Compound & Symmetry & Theory & Result \\
\hline
monoclinic Ti6Be7Zn2Cu6Pd17 & Cm & ML-r²SCAN & ε2^inter(1.5 eV) 28.8 \\
Fm-3m Rh2P (111) deposited on Pm-3n Mo3Ge (110), coincidence cell 3 & - & ML-r2SCAN+rVV10 & d_min (film–substrate) 2.45 angstrom \\
K2NaScF6 & Fm-3m & ML-r2SCAN shifted to the HSE06 gap & νd 96 \\
Sr5TaV3TeO14 & P4/mnc & ML-HSE & net magnetic moment μ 0.000 Bohr magnetons per atom \\